Neural-network predictions for possibly hypothetical materials:

Compound; Symmetry; System; Method; Remark; Result
amorphous Sb17Ge14Te63Se6; -; -; ML-r2SCAN; a learned potential made the glass; ε(0) 34.6
FeNiZnF6(1 0 0) slab; P4_2nm, No. 102; from the bulk band edges; ML-HSE06; -; ionization potential 6.91 eV